ML-DFT (r2SCAN) predicts that BaBiAsO6 [P312] has a first moment of the normalized phonon density of states of 354 1/cm.

ML-DFT (r2SCAN) predicts that Sn2PtZnBa [P4/mmm, No. 123] has a T_Debye of 216 K.

ML-r²SCAN shifted to the HSE06 gap gives AlCd2CsSe4 [I-42m, No. 121] a nc(589 nm) of 2.39.

ML-r²SCAN+U predicts that CoCuO3 [R-3, No. 148] has a fractional change in magnetic moment per fractional change in volume of 0.61.

ML-DFT (r2SCAN) predicts that In3PtY2 [Pmm2, No. 25] has a spectral extent of optical hyperbolicity of 0.000 eV.

ML-r²SCAN+rVV10 shifted to the HSE06 gap gives Ta2Cu3Rb3S8 [P63/mmc, No. 194] a birefringence value (Δn) at λ = 589 nm of 0.247.

ML-DFT (r2SCAN) predicts that HfNaSe2 [P-3m1, No. 164] (remark: probably metallic, and in good metals electrons carry most of the heat) has a κph,min of 0.589 W m⁻¹ K⁻¹.

ML-DFT (r2SCAN) gives VHf4N [Cmc21, No. 36] a Js of 0.002 T.

ML-r²SCAN+rVV10 with HSE06 band edges gives a film of tetragonal TlInSe2 (110) on cubic CsH (111) a CBO (TlInSe2 relative to CsH) of -1.63 eV.

ML-r²SCAN+rVV10 with HSE06 band edges gives cubic Y2O3 (110) covered by hexagonal WN (10-10) (remark: this method failed a lab check) a φBp of 3.75 eV.

ML-DFT (r2SCAN) gives Sn4Ga2Zr2Se13 [Pbcm, No. 57] a predicted ∂Eg/∂(ln V) of 1.82 eV.

ML-r²SCAN+rVV10 predicts that PtOF2 [Pbcn] has a cell volume per atom of 12.1 Å³ per atom.

ML-DFT (r2SCAN) predicts that Ti3Ta3P2 [Cmmm, No. 65] has a longitudinal sound velocity of 5.67 km s⁻¹.

ML-r²SCAN+rVV10 gives NbTlOBr4 [C2, No. 5] (at 300 K) an ω at 50% κph accumulation of 69.5 1/cm.

ML-DFT (r2SCAN) gives Ga3Pt2AuBi3 [P-62m, No. 189] a D(EF) of 0.350 per eV per atom.

ML-DFT (r2SCAN) predicts that Sc6AlGe6Pt3 [Cmcm] has a solar energy absorption of an opaque layer of 47.3 %.